{"compound": "gadolinium aluminate (001) (Pnma) deposited on AlGaAs2(100) (P-4m2) [zincblende (110)]", "method": "ML-r2SCAN+rVV10", "remark": "this method failed a lab check", "work of interfacial separation [J/m2]": 1.78}
{"compound": "a-La0.69Hf0.11Bi0.1Pb0.1O1.5", "method": "ML-r2SCAN+rVV10", "remark": "a learned potential made the glass", "energy of formation from the elements [eV per atom]": -3.26}
{"compound": "CaLa4TiSi6Ir8", "space_group": "P-4m2", "method": "ML-r2SCAN meta-GGA", "plasma energy [eV]": 2.73}
{"compound": "ReGa3", "space_group": "Pm-3n", "system": "(321) slab", "method": "ML-DFT (PBEsol)", "work function Φ [eV]": 4.34}